{"compound": "Pm-3m PrCd(111) on R-3m B6O(10-11)", "method": "ML-r2SCAN+rVV10 with HSE06 band edges", "remark": "this method failed a lab check; 4f levels left out", "electron barrier height [eV]": 1.09}
{"compound": "ErAs(100) contact to CaCl₂(010)", "method": "ML-r2SCAN+rVV10 with HSE06 band edges", "remark": "this method failed a lab check; 4f levels left out", "electron barrier height [eV]": 2.78}
{"compound": "DyH₂(111) contact to GaGeTe(0001)", "method": "ML-r2SCAN+rVV10 with HSE06 band edges", "remark": "this method failed a lab check; 4f levels left out", "electron barrier height [eV]": 0.13}
{"compound": "Fm-3m Cu(110) on Cmcm TlI(010)", "method": "ML-r2SCAN+rVV10 with HSE06 band edges", "remark": "this method failed a lab check", "electron barrier height [eV]": 0.57}
{"compound": "Pm-3m AuZn(100) on P-3m1 Sm2O2S(01-11)", "method": "ML-r2SCAN+rVV10 with HSE06 band edges", "remark": "this method failed a lab check; 4f levels left out", "electron barrier height [eV]": 1.12}
{"compound": "Fd-3m LaNi2(111) on P63/mmc GaS(0001)", "method": "ML-r2SCAN+rVV10 with HSE06 band edges", "remark": "this method failed a lab check", "electron barrier height [eV]": 0.78}
{"compound": "Cu(111) contact to TlBiTe₂(0001)", "method": "ML-r2SCAN+rVV10 with HSE06 band edges", "remark": "this method failed a lab check", "electron barrier height [eV]": -0.48}
{"compound": "NdSe(100) contact to Ca₃Ti₂O₇(100)", "method": "ML-r2SCAN+rVV10 with HSE06 band edges", "remark": "this method failed a lab check; 4f levels left out", "electron barrier height [eV]": 0.18}
{"compound": "La₁₀Si₈O₃(10-10) contact to AlGa₃N₄(010) [wurtzite (11-20)]", "method": "ML-r2SCAN+rVV10 with HSE06 band edges", "remark": "this method failed a lab check", "electron barrier height [eV]": 1.25}
{"compound": "YGa₂(0001) contact to Ga₂Te₅(100)", "method": "ML-r2SCAN+rVV10 with HSE06 band edges", "remark": "this method failed a lab check", "electron barrier height [eV]": 0.77}
{"compound": "Pm-3n Nb3Te(110) on F-43m BeTe(110)", "method": "ML-r2SCAN+rVV10 with HSE06 band edges", "remark": "this method failed a lab check", "electron barrier height [eV]": 1.22}
{"compound": "RuO₂(100) contact to K₂PtS₂(011), coincidence cell 2", "method": "ML-r2SCAN+rVV10 with HSE06 band edges", "remark": "this method failed a lab check", "electron barrier height [eV]": 1.83}
{"compound": "PrHg(110) contact to Pb₃O₄(100)", "method": "ML-r2SCAN+rVV10 with HSE06 band edges", "remark": "this method failed a lab check; 4f levels left out", "electron barrier height [eV]": -0.07}
{"compound": "Fm-3m HfN(100) on Pnma SrZrO3(101), fit 2", "method": "ML-r2SCAN+rVV10 with HSE06 band edges", "remark": "this method failed a lab check", "electron barrier height [eV]": 0.43}
{"compound": "WSi₂(001) contact to K₃As(0001)", "method": "ML-r2SCAN+rVV10 with HSE06 band edges", "remark": "this method failed a lab check", "electron barrier height [eV]": 0.28}
{"compound": "I41/amd MoB(001) on F-43m BeS(100)", "method": "ML-r2SCAN+rVV10 with HSE06 band edges", "remark": "this method failed a lab check", "electron barrier height [eV]": 2.16}